These calculated values have been blurred a little, so none is exact

compound	symmetry	case	theory	remark	E_m in the (0 0 1) plane [eV]
BeO	P63mc	Cl migration by the vacancy mechanism, wurtzite, on O's site, paired with a vacancy of O, charge +3	approximate HSE	The guest and the vacancy have formal charges of one sign, so they may repel, and be kept together only by the definition	2.26